Within ML-r²SCAN, HoMg3Fe3Ge5Ru2 in Fmm2 is found to have an absorptive part of the interband relative permittivity at 5 eV of 10.9.